# ML estimates for real and hypothetical materials (not first-principles results)

[ML-r2SCAN+rVV10 with HSE06 band edges] rhombohedral InSe (indium selenide) (R3m), selenium-site antimony (Sb(Se)), in the growth regime where the defect forms most readily (remark: further charges may be stable): formation energy with the Fermi level at midgap = 0.90 eV
[ML-r2SCAN with HSE06 band edges] double perovskite Ba2ZnMoO6, zinc-site lithium (Li(Zn)), in the growth regime where the defect forms most readily (remark: further charges may be stable): formation energy with the Fermi level at midgap = 0.06 eV
[an ML model of the study of a defect (r2SCAN+rVV10, against HSE06's band edges)] monoclinic InTeSe (P21/c), interstitial gold atom (Au(i)) (remark: further charges may be stable): defect formation energy for a midgap Fermi level, minimized over the allowed atomic chemical potentials = 0.80 eV
[an ML model of the study of a defect (r2SCAN, against HSE06's band edges)] rhombohedral Lu3RhO6 (lutetium rhodium oxide) (R-3), native oxygen interstitial (O(i)) (remark: further charges may be stable): defect formation energy for a midgap Fermi level, minimized over the allowed atomic chemical potentials = 0.79 eV
[ML-r2SCAN with HSE06 band edges] Bi6WO12 (R-3), interstitial Ni, in the growth that favours it most (remark: further charges may be stable): formation energy with the Fermi level at midgap = 0.92 eV
[an ML model of the study of a defect (r2SCAN, against HSE06's band edges)] monoclinic Zn2V2O7 (zinc vanadium oxide) (C2/c), zinc-site strontium (Sr(Zn)) (remark: further charges may be stable): defect formation energy for a midgap Fermi level, minimized over the allowed atomic chemical potentials = 1.51 eV
[ML-r2SCAN with HSE06 band edges] cryolite (Na3AlF6), vacant fluorine site (Va(F)), in the growth regime where the defect forms most readily (remark: further charges may be stable): formation energy with the Fermi level at midgap = -0.96 eV
[ML-r2SCAN with HSE06 band edges] orthorhombic Mg2SiS4 (Pnma), magnesium-site cobalt (Co(Mg)), in the growth regime where the defect forms most readily (remark: further charges may be stable): formation energy with the Fermi level at midgap = 0.30 eV
[ML-r2SCAN+rVV10 with HSE06 band edges] orthorhombic BiGaTiS5 (bismuth gallium titanium sulfide) (Pna21), native sulfur interstitial (S(i)), in the growth regime where the defect forms most readily (remark: further charges may be stable): formation energy with the Fermi level at midgap = 0.95 eV
[ML-r2SCAN with HSE06 band edges] Pb3ZrTi2O9 (Pmm2), Nb on Zr's site, in the growth that favours it most (remark: further charges may be stable): formation energy with the Fermi level at midgap = 0.10 eV
[an ML model of the study of a defect (r2SCAN+rVV10, against HSE06's band edges)] Cd2Mg2TeSe3 (C2), N on Te's site (remark: further charges may be stable): defect formation energy for a midgap Fermi level, minimized over the allowed atomic chemical potentials = 2.32 eV
[an ML model of the study of a defect (r2SCAN+rVV10, against HSE06's band edges)] Au2(SeO3)2(SeO4) (Cmc21), As on Se's site (remark: further charges may be stable): defect formation energy for a midgap Fermi level, minimized over the allowed atomic chemical potentials = 1.64 eV
[ML-r2SCAN with HSE06 band edges] ScAsO4 (C222), F on O's site, in the growth that favours it most (remark: further charges may be stable): formation energy with the Fermi level at midgap = 1.21 eV
[ML-r2SCAN with HSE06 band edges] orthorhombic BaSiN2 (Cmce), silicon-site gallium (Ga(Si)), in the growth regime where the defect forms most readily (remark: further charges may be stable): formation energy with the Fermi level at midgap = 0.14 eV
[an ML model of the study of a defect (r2SCAN, against HSE06's band edges)] orthorhombic CsVSe3 (cesium vanadium selenide) (Pbcm), interstitial hydrogen atom (H(i)) (remark: further charges may be stable): defect formation energy for a midgap Fermi level, minimized over the allowed atomic chemical potentials = 1.08 eV
[ML-r2SCAN with HSE06 band edges] orthorhombic BaAl4O7 (barium aluminum oxide) (Pmn21), vacant oxygen site (Va(O)), in the growth regime where the defect forms most readily (remark: further charges may be stable): formation energy with the Fermi level at midgap = -0.33 eV
[ML-r2SCAN with HSE06 band edges] orthorhombic La3AlO6 (lanthanum aluminum oxide) (Cmc21), oxygen-site carbon (C(O)), in the growth regime where the defect forms most readily (remark: further charges may be stable): formation energy with the Fermi level at midgap = 3.20 eV
[ML-r2SCAN with HSE06 band edges] Cd2GeP4 (Pnma), Se on P's site, in the growth that favours it most (remark: further charges may be stable): formation energy with the Fermi level at midgap = 0.73 eV
[ML-r2SCAN with HSE06 band edges] orthorhombic ordered Zn0.75Cd0.25O (Pmn21), cadmium on the zinc site (Cd(Zn)), in the growth regime where the defect forms most readily (remark: further charges may be stable): formation energy with the Fermi level at midgap = 0.42 eV
[ML-r2SCAN+rVV10 with HSE06 band edges] monoclinic SrBi2O4 (strontium bismuth oxide) (C2/m), interstitial hydrogen atom (H(i)), in the growth regime where the defect forms most readily (remark: further charges may be stable): formation energy with the Fermi level at midgap = 0.06 eV
[an ML model of the study of a defect (r2SCAN, against HSE06's band edges)] triclinic La4Bi2O9 (lanthanum bismuth oxide) (P1), oxygen-site nitrogen (N(O)) (remark: further charges may be stable): defect formation energy for a midgap Fermi level, minimized over the allowed atomic chemical potentials = 3.08 eV
[ML-r2SCAN with HSE06 band edges] cubic SrO (strontium oxide) (Fm-3m), strontium-site lanthanum (La(Sr)), in the growth regime where the defect forms most readily (remark: further charges may be stable): formation energy with the Fermi level at midgap = -1.66 eV
[an ML model of the study of a defect (r2SCAN+rVV10, against HSE06's band edges, with one trapped carrier's self-interaction removed)] tetragonal ordered Mg0.5Cd0.5Te (P-4m2), magnesium-site chromium (Cr(Mg)) (remark: further charges may be stable): defect formation energy for a midgap Fermi level, minimized over the allowed atomic chemical potentials = 0.89 eV
[ML-r2SCAN with HSE06 band edges] hexagonal CeThO4 (cerium thorium oxide) (P63mc), native cerium interstitial (Ce(i)), in the growth regime where the defect forms most readily (remark: further charges may be stable): formation energy with the Fermi level at midgap = 1.10 eV
[ML-r2SCAN+rVV10 with HSE06 band edges] orthorhombic Na4SiTe4 (Pmmn), vacant tellurium site (Va(Te)), in the growth regime where the defect forms most readily (remark: further charges may be stable): formation energy with the Fermi level at midgap = 1.60 eV
[ML-r2SCAN with HSE06 band edges] orthorhombic Ga5As3S3 (Pmm2), gallium-site nickel (Ni(Ga)), in the growth regime where the defect forms most readily (remark: further charges may be stable): formation energy with the Fermi level at midgap = 1.02 eV
[ML-r2SCAN with HSE06 band edges] NaCdP (P4/nmm), In on Cd's site, in the growth that favours it most (remark: further charges may be stable): formation energy with the Fermi level at midgap = 0.13 eV
[ML-r2SCAN with HSE06 band edges] monoclinic Bi14Mo5O36 (bismuth molybdenum oxide) (C2), bismuth-site lead (Pb(Bi)), in the growth regime where the defect forms most readily (remark: further charges may be stable): formation energy with the Fermi level at midgap = 0.32 eV
[ML-r2SCAN+rVV10 with HSE06 band edges] rhombohedral HgIn4P4S (R3m), indium-site nickel (Ni(In)), in the growth regime where the defect forms most readily (remark: further charges may be stable): formation energy with the Fermi level at midgap = 2.22 eV
[ML-r2SCAN+rVV10 with HSE06 band edges] orthorhombic Ca3AlSb3 (calcium aluminum antimonide) (Cmce), vacant aluminum site (Va(Al)), in the growth regime where the defect forms most readily (remark: further charges may be stable): formation energy with the Fermi level at midgap = 1.36 eV
[ML-r2SCAN+rVV10 with HSE06 band edges] orthorhombic ZrSe3 (zirconium selenide) (Cmcm), selenium-site nitrogen (N(Se)), in the growth regime where the defect forms most readily (remark: further charges may be stable): formation energy with the Fermi level at midgap = 2.65 eV
[an ML model of the study of a defect (r2SCAN+rVV10, against HSE06's band edges)] MgHg3Te4 (P-43m), interstitial H (remark: further charges may be stable): defect formation energy for a midgap Fermi level, minimized over the allowed atomic chemical potentials = 1.38 eV